compound; symmetry; system; theory; remark; result
hexagonal IrLiS2; No. 194; at T = 300 K; ML-r²SCAN; -; isotopically pure lattice thermal conductivity 9.1 W/(m K)
hexagonal AgGaO5Se; No. 189; -; ML-r²SCAN; -; electronic permittivity 3.64
rhombohedral ordered Hf0.25Ti0.75Nb2; No. 160; -; ML-r²SCAN; -; plasma frequency 3.99 eV
orthorhombic La4Ni3Pt; No. 25; -; ML-r²SCAN; -; bulk modulus 63 GPa
trigonal Au4Bi5In6Pu5; No. 156; -; ML-r²SCAN; -; formation energy -0.53 eV/atom
ZrAuZnGa; Pmmm; -; ML-LDA; -; predicted band gap 0.00 eV
MgCu2-type ZrW2(100) deposited on body-centered cubic W(100); -; -; ML-r²SCAN+rVV10; this method failed a lab check; work of separation 6.87 J/m²
PbBi2Se4 homobilayer; -; -; ML-r²SCAN+rVV10; this method failed a lab check; work of separation 0.294 J/m²
rhombohedral Ba2MnO6Ti; No. 160; -; ML-r²SCAN; -; hole mass 2.69 m_e
Cd4OSe3; Pmn21; (110) surface, from the bulk band edges; ML-HSE06; -; ionization potential 6.35 eV
LuGa3(BO3)4; R32; -; ML-HSE06; -; formation energy -2.51 eV/atom
AgRu on amorphous ZrO2; -; -; ML-r²SCAN; a learned potential made the glass; unrelaxed work of separation 0.60 J/m²